Estimates for ideal, clean interfaces

cubic GaAs(110) with a monoclinic Pt3Si(11-1) overlayer | ML-predicted r2SCAN+rVV10 (remark: this method failed a lab check: work of separation) | W_sep: 1.86 J m-2
orthorhombic BaMgF4(010) with a cubic CoAl2O4(100) overlayer | ML-predicted r2SCAN+rVV10 | W_sep: 1 J m-2
tetragonal KAgO(110) with a rutile RuO2(101) overlayer | ML-predicted r2SCAN+rVV10 (remark: this method failed a lab check: work of separation) | W_sep: 0.88 J m-2
hexagonal CuScO2(11-22) with a L12 NbIr3(110) overlayer | ML-predicted r2SCAN+rVV10 (remark: this method failed a lab check: work of separation) | W_sep: 2.74 J m-2
orthorhombic BaI2(001) with a rutile IrO2(100) overlayer | ML-predicted r2SCAN+rVV10 (remark: this method failed a lab check: work of separation) | W_sep: 0.97 J m-2
trigonal NiTe2(0001) with a cubic ScPd3(100) overlayer | ML-predicted r2SCAN+rVV10 | W_sep: 2.06 J m-2
Bi(0001) on Pd-ended PdCoO2(0001) (delafossite structure) | ML-predicted r2SCAN+rVV10 (remark: this method has passed no lab check, and failed one on pairs that react) | W_sep: 2.61 J m-2
Fd-3m MgCu2(110) on Pn-3m Ag2O(110) | ML-predicted r2SCAN+rVV10 (remark: this method failed a lab check: work of separation) | W_sep: 3.01 J m-2
trigonal InSiTe3(0001) with a trigonal Pd3P2S8(0001) overlayer | ML-predicted r2SCAN+rVV10 | W_sep: 0.14 J m-2
tetragonal PtS(101) with a CrB-type TaB(010) overlayer | ML-predicted r2SCAN+rVV10 (remark: this method failed a lab check: work of separation) | W_sep: 4.06 J m-2
rhombohedral RbNdO2(10-14) with a hexagonal Zr(10-10) overlayer | ML-predicted r2SCAN+rVV10 (remark: this method failed a lab check: work of separation) | W_sep: 1.28 J m-2
fcc Al(110) with an anti-ThCr2Si2-type La2BiO2(101) overlayer | ML-predicted r2SCAN+rVV10 | W_sep: 1.4 J m-2
P63/mmc Ta2GaC(0001) on Fm-3m Pb(100) | ML-predicted r2SCAN+rVV10 | W_sep: 2.56 J m-2
I41/amd TiO2(112) on R-3m RbTbS2(10-14) | ML-predicted r2SCAN+rVV10 | W_sep: 0.51 J m-2
P6/mmm ThIr5(11-21) on Pm-3m HoTl(111) | ML-predicted r2SCAN+rVV10 | W_sep: 3.89 J m-2
interface between Pt(001) and TaN-ended ε-TaN-structured TaN(0001) | ML-predicted r2SCAN+rVV10 (remark: this method has passed no lab check, and failed one on pairs that react) | W_sep: 2.69 J m-2
cubic RbF(100) with a hexagonal TaS2(0001) overlayer | ML-predicted r2SCAN+rVV10 (remark: this method failed a lab check: work of separation) | W_sep: 0.29 J m-2
hexagonal Ti(10-10) with a bcc Nb(100) overlayer | ML-predicted r2SCAN+rVV10 | W_sep: 4.23 J m-2
antiperovskite Ti3InN(100) with a tetragonal NbTe4(100) overlayer | ML-predicted r2SCAN+rVV10 | W_sep: 1.91 J m-2
skutterudite IrAs3(100) with a monoclinic CuAl(001) overlayer | ML-predicted r2SCAN+rVV10 (remark: this method failed a lab check: work of separation) | W_sep: 2.07 J m-2
fcc Al(111) with a cubic SrPd2(111) overlayer | ML-predicted r2SCAN+rVV10 | W_sep: 2.54 J m-2
Pm-3m TiIr3(110) on Fm-3m LiI(100) | ML-predicted r2SCAN+rVV10 (remark: this method failed a lab check: work of separation) | W_sep: 1.12 J m-2
TaN(10-11) (P-62m) with a rhombohedral PdCoO2(01-12) overlayer | ML-predicted r2SCAN+rVV10 | W_sep: 2.67 J m-2
P63/mmc NiSb(10-11) on P63/mcm Sc5Si3(10-10) | ML-predicted r2SCAN+rVV10 | W_sep: 3.16 J m-2